{"formula": "Zn7P10", "sg": "Fdd2", "case": "Si on P's site", "xc": "ML-r²SCAN with HSE06 band edges", "remark": "further charges may be stable", "(0/1-) level relative to the valence band maximum [eV]": 0.43}
{"formula": "La2O2(O2)", "sg": "C2/m", "case": "P on O's site", "xc": "ML-HSE", "remark": "further charges may be stable", "(0/1-) level relative to the valence band maximum [eV]": 3.05}
{"formula": "HgIn4As4Se", "sg": "R3m, rhombohedral", "case": "Li_Hg center", "xc": "ML-r²SCAN+rVV10 with HSE06 band edges", "remark": "further charges may be stable", "(0/1-) level relative to the valence band maximum [eV]": 0.01}
{"formula": "InBN2", "sg": "I-42d, tetragonal", "case": "Be_In center", "xc": "ML-HSE", "remark": "further charges may be stable", "(0/1-) level relative to the valence band maximum [eV]": 0.29}
{"formula": "HfTe2O8", "sg": "C2/c, monoclinic", "case": "Hf_i center", "xc": "ML-r²SCAN with HSE06 band edges", "remark": "further charges may be stable", "(0/1-) level relative to the valence band maximum [eV]": 3.10}
{"formula": "RbNaCoMnSe3", "sg": "C2/c, monoclinic", "case": "V_Na center", "xc": "ML-HSE", "remark": "further charges may be stable", "(0/1-) level relative to the valence band maximum [eV]": 0.32}
{"formula": "CsAsS2", "sg": "Pbca", "case": "N on S's site", "xc": "ML-r²SCAN+rVV10 with HSE06 band edges", "remark": "further charges may be stable", "(0/1-) level relative to the valence band maximum [eV]": 1.05}
{"formula": "MoTe2", "sg": "P63/mmc, hexagonal", "case": "Nb_Mo center", "xc": "ML-r²SCAN+rVV10 with HSE06 band edges", "remark": "further charges may be stable", "(0/1-) level relative to the valence band maximum [eV]": 0.15}
{"formula": "GaO2", "sg": "P1, triclinic", "case": "V_Ga center", "xc": "ML-r²SCAN+rVV10 with HSE06 band edges", "remark": "further charges may be stable", "(0/1-) level relative to the valence band maximum [eV]": 1.56}
{"formula": "In2SnO5", "sg": "Cmcm", "case": "Mn on Sn's site", "xc": "ML-r²SCAN with HSE06 band edges", "remark": "further charges may be stable", "(0/1-) level relative to the valence band maximum [eV]": 2.61}
{"formula": "Ni5O4S", "sg": "P63/mmc, hexagonal", "case": "V_S center", "xc": "ML-r²SCAN with HSE06 band edges", "remark": "further charges may be stable", "(0/1-) level relative to the valence band maximum [eV]": 2.51}
{"formula": "half-Heusler LiAlSi", "case": "V_Li center", "xc": "ML-r²SCAN with HSE06 band edges", "remark": "further charges may be stable", "(0/1-) level relative to the valence band maximum [eV]": 0.00}
{"formula": "La4Al2O9", "sg": "P21/c, monoclinic", "case": "Mg_La center", "xc": "ML-r²SCAN with HSE06 band edges", "remark": "further charges may be stable", "(0/1-) level relative to the valence band maximum [eV]": 1.41}
{"formula": "Cu2GaAlTe4", "sg": "I-4, tetragonal", "case": "V_Ga center", "xc": "ML-r²SCAN+rVV10 with HSE06 band edges", "remark": "further charges may be stable", "(0/1-) level relative to the valence band maximum [eV]": 0.06}
{"formula": "SrGdCuSe3", "sg": "Pnma, orthorhombic", "case": "As_Se center", "xc": "ML-DD-RSH-CAM", "remark": "further charges may be stable", "(0/1-) level relative to the valence band maximum [eV]": 0.83}
{"formula": "BaGe(PO4)2", "sg": "C2/m", "case": "N on Ge's site", "xc": "ML-HSE", "remark": "further charges may be stable", "(0/1-) level relative to the valence band maximum [eV]": 2.94}
{"formula": "CaMgP2O7", "sg": "P-1, triclinic", "case": "N_O center", "xc": "ML-r²SCAN with HSE06 band edges", "remark": "further charges may be stable", "(0/1-) level relative to the valence band maximum [eV]": 2.39}
{"formula": "Ag6TeS2", "sg": "C2/c, monoclinic", "case": "Nb_Te center", "xc": "ML-DD-RSH-CAM", "remark": "further charges may be stable", "(0/1-) level relative to the valence band maximum [eV]": 0.81}
{"formula": "Ag2BeSiSe4", "sg": "I-4", "case": "B on Si's site", "xc": "ML-r²SCAN with HSE06 band edges", "remark": "further charges may be stable", "(0/1-) level relative to the valence band maximum [eV]": 0.24}
{"formula": "Bi2S5", "sg": "P212121, orthorhombic", "case": "V_Bi center", "xc": "ML-r²SCAN with HSE06 band edges", "remark": "further charges may be stable", "(0/1-) level relative to the valence band maximum [eV]": 0.54}
{"formula": "CaMgSi", "sg": "Pnma, orthorhombic", "case": "Co_Mg center", "xc": "ML-HSE", "remark": "further charges may be stable", "(0/1-) level relative to the valence band maximum [eV]": 0.11}
{"formula": "Ag2La2Te3S", "sg": "C2", "case": "Ag vacancy", "xc": "ML-HSE", "remark": "further charges may be stable", "(0/1-) level relative to the valence band maximum [eV]": 0.01}
{"formula": "ZnSiAsP", "sg": "I212121", "case": "Co on Zn's site", "xc": "ML-r²SCAN with HSE06 band edges", "remark": "further charges may be stable", "(0/1-) level relative to the valence band maximum [eV]": 1.26}
{"formula": "ordered BeSe0.5S0.5", "sg": "I-42d, tetragonal", "case": "Li_Be center", "xc": "ML-DD-RSH-CAM", "remark": "further charges may be stable", "(0/1-) level relative to the valence band maximum [eV]": 0.80}